{"compound": "a-(Sc₂O₃)₀.₃₄₈(SiO₂)₀.₅₅₁(Y₂O₃)₀.₁₀₁", "method": "ML-r2SCAN meta-GGA", "remark": "a learned potential made the glass", "energy of formation per atom [eV per atom]": -3.39}
{"compound": "Ho3Ir4Sn4", "space_group": "C2/m", "method": "ML-r2SCAN meta-GGA", "heat of formation [eV per atom]": -0.73}
{"compound": "cubic RbF(100) on top of rhombohedral RbHoO₂(101̄4)", "method": "ML-r2SCAN+rVV10 with HSE06 band edges", "remark": "4f levels left out", "valence band offset of RbF with respect to RbHoO₂ [eV]": -3.42}
{"compound": "a-(Sc₂O₃)₀.₆₅₈(SiO₂)₀.₂₉₁(Ta₂O₅)₀.₀₅₁", "method": "ML-r2SCAN meta-GGA", "remark": "a learned potential made the glass", "energy of formation per atom [eV per atom]": -3.42}